Machine-learning estimates, not calculations

1. trigonal Zr5Te6(11-20) on top of rhombohedral LiPb(10-11): ML-estimated r2SCAN+rVV10 interfacial work of separation 1.18 J m⁻²
2. cubic PbS(100) on top of cubic TiNiSn(100): ML-estimated r2SCAN+rVV10 interfacial work of separation 1.86 J m⁻²
3. 3C-Ag(100) on top of cubic CoSi(100): ML-estimated r2SCAN+rVV10 interfacial work of separation 2.22 J m⁻²
4. Pm-3n W(111) on R-3m Sb2Te2Se(0001): ML-estimated r2SCAN+rVV10 (remark: this method failed a lab check: work of separation) interfacial work of separation 3.08 J m⁻²
5. hexagonal BaAg5(10-10) on top of t-ZrO2(001): ML-estimated r2SCAN+rVV10 (remark: this method failed a lab check: work of separation) interfacial work of separation 0.92 J m⁻²
6. γ-Ni(100) on top of cubic CoGa(110): ML-estimated r2SCAN+rVV10 interfacial work of separation 4.01 J m⁻²
7. tetragonal CuAu(101) on top of hexagonal TiB2(10-12): ML-estimated r2SCAN+rVV10 interfacial work of separation 3.08 J m⁻²
8. body-centered cubic K(100) on top of cubic CoAl(100): ML-estimated r2SCAN+rVV10 interfacial work of separation 1.09 J m⁻²
9. CuAu-I-type MnPt(001) on top of rutile-type IrO2(110): ML-estimated r2SCAN+rVV10 interfacial work of separation 3.87 J m⁻²
10. cubic ZnTe(100) on top of cubic perovskite RbCaF3(100): ML-estimated r2SCAN+rVV10 interfacial work of separation 0.58 J m⁻²
11. tetragonal BaWO4(001) on top of tetragonal SmSF(001): ML-estimated r2SCAN+rVV10 interfacial work of separation 0.91 J m⁻²
12. orthorhombic NiSi(011) on top of cubic NbC(100): ML-estimated r2SCAN+rVV10 interfacial work of separation 2.22 J m⁻²
13. antifluorite Na2O(111) on top of chalcopyrite MgGeP2(110): ML-estimated r2SCAN+rVV10 interfacial work of separation 0.37 J m⁻²
14. cubic ErSb(100) on top of cubic ZnS(100): ML-estimated r2SCAN+rVV10 (remark: this method failed a lab check: work of separation) interfacial work of separation 0.81 J m⁻²
15. cubic AcH2(111) on top of tetragonal CuAl2(110): ML-estimated r2SCAN+rVV10 interfacial work of separation 1.66 J m⁻²
16. cubic Fe3O4(111) on top of rhombohedral CaPtF6(01-12): ML-estimated r2SCAN+rVV10 (remark: this method failed a lab check: work of separation) interfacial work of separation 2.94 J m⁻²
17. hexagonal Ru(0001) on top of β-Mn-type Mo3Al2C(100): ML-estimated r2SCAN+rVV10 interfacial work of separation 4.62 J m⁻²
18. half-Heusler LiAlGe(110) on top of tetragonal SrS2(112): ML-estimated r2SCAN+rVV10 interfacial work of separation 1.11 J m⁻²
19. tetragonal YB4(100) on top of hexagonal Hf5Ge3(0001): ML-estimated r2SCAN+rVV10 interfacial work of separation 3.97 J m⁻²
20. pyrite-type PdAs2(111) on top of hexagonal Na3P(0001): ML-estimated r2SCAN+rVV10 (remark: this method failed a lab check: work of separation) interfacial work of separation 1.27 J m⁻²
21. ε-Ni3N(11-21) on top of cubic Cu3Au(110): ML-estimated r2SCAN+rVV10 interfacial work of separation 3.24 J m⁻²
22. trigonal Ti2O(0001) on top of cubic Pd3Sn(111): ML-estimated r2SCAN+rVV10 interfacial work of separation 4.69 J m⁻²
23. TiSi2(111) [Fddd] on top of anti-K2NiF4-type Ca4Bi2O(001): ML-estimated r2SCAN+rVV10 (remark: this method failed a lab check: work of separation) interfacial work of separation 1.04 J m⁻²
24. Fm-3m Au(111) on I4/mmm Ca2ZnN2(110): ML-estimated r2SCAN+rVV10 (remark: this method failed a lab check: work of separation) interfacial work of separation 1.26 J m⁻²
25. Ni(111) on a CaSnO3(001) substrate: ML-estimated r2SCAN+rVV10 (remark: this method failed a lab check: a work of adhesion's change between two substrates) interfacial work of separation 2.12 J m⁻²
26. face-centered cubic Al(111) on top of cubic YPd3(100): ML-estimated r2SCAN+rVV10 interfacial work of separation 3.96 J m⁻²
27. FeSi-type PdGa(100) on top of cubic BaO(100): ML-estimated r2SCAN+rVV10 (remark: this method failed a lab check: work of separation) interfacial work of separation 0.89 J m⁻²
28. RuAl(110) on a Mo2N(001) substrate: ML-estimated r2SCAN+rVV10 (remark: this method has passed no lab check, and failed one on pairs that react) interfacial work of separation 3.77 J m⁻²
29. Zn(0001) on an AlF3(10−10) substrate: ML-estimated r2SCAN+rVV10 (remark: this method failed a lab check: a work of adhesion's change between two substrates) interfacial work of separation 0.2 J m⁻²
30. tetragonal Ta2Si(211) on top of hexagonal YCu5(10-10): ML-estimated r2SCAN+rVV10 interfacial work of separation 3.27 J m⁻²
31. P4mm BaTiO3(100) on C2/m Sb2AsS2(20-1): ML-estimated r2SCAN+rVV10 interfacial work of separation 0.49 J m⁻²
32. orthorhombic Sr2SnS4(100) on top of wolframite-type InNbO4(010): ML-estimated r2SCAN+rVV10 interfacial work of separation 0.59 J m⁻²